a-Sc0.7Zr0.3O1.65/ML WS2 interface / ML-r2SCAN with hybrid band edges (remark: a learned potential made the glass; this method failed a lab check) / CBO (Sc0.7Zr0.3O1.65 relative to WS2) 2.10 eV
a-Zr0.7Nb0.3O1.31N0.56/4H-SiC interface / ML-r2SCAN with hybrid band edges (remark: a learned potential made the glass; this method failed a lab check) / CBO (Zr0.7Nb0.3O1.31N0.56 relative to 4H-SiC) -0.71 eV
a-Zr0.6Sn0.4O2/GaAs interface / ML-r2SCAN with hybrid band edges (remark: a learned potential made the glass; this method failed a lab check) / CBO (Zr0.6Sn0.4O2 relative to GaAs) 0.46 eV
a-Al0.9Zn0.1O1.45/SiGe interface / ML-r2SCAN with hybrid band edges (remark: a learned potential made the glass; this method failed a lab check) / CBO (Al0.9Zn0.1O1.45 relative to SiGe) 1.78 eV
a-Ti0.8Sc0.2O1.9/4H-SiC interface / ML-r2SCAN with hybrid band edges (remark: a learned potential made the glass; this method failed a lab check) / CBO (Ti0.8Sc0.2O1.9 relative to 4H-SiC) -0.36 eV
a-Al0.6Nd0.4O1.5/GaN interface / ML-r2SCAN with hybrid band edges (remark: a learned potential made the glass; this method failed a lab check; 4f levels left out) / CBO (Al0.6Nd0.4O1.5 relative to GaN) 2.05 eV
amorphous AlNdO3 on monolayer MoS2 / ML-r2SCAN with hybrid band edges (remark: a learned potential made the glass; this method failed a lab check; 4f levels left out) / CBO (AlNdO3 relative to MoS2) 3.30 eV
a-La0.8Zr0.2O2/4H-SiC interface / ML-r2SCAN with hybrid band edges (remark: a learned potential made the glass; this method failed a lab check) / CBO (La0.8Zr0.2O2 relative to 4H-SiC) 0.39 eV
amorphous Sr0.7Mg0.3O1 on monolayer WS2 / ML-r2SCAN with hybrid band edges (remark: a learned potential made the glass; this method failed a lab check) / CBO (Sr0.7Mg0.3O1 relative to WS2) 2.97 eV
a-YO0.6N0.6/GaN interface / ML-r2SCAN with hybrid band edges (remark: a learned potential made the glass; this method failed a lab check) / CBO (Y1O0.6N0.6 relative to GaN) 0.39 eV
a-Al2Ba2O5/Si interface / ML-r2SCAN with hybrid band edges (remark: a learned potential made the glass; this method failed a lab check) / CBO (Al2Ba2O5 relative to Si) 1.58 eV
a-TaO1.82N0.45/SiGe interface / ML-r2SCAN with hybrid band edges (remark: a learned potential made the glass; this method failed a lab check) / CBO (Ta1O1.82N0.45 relative to SiGe) 0.66 eV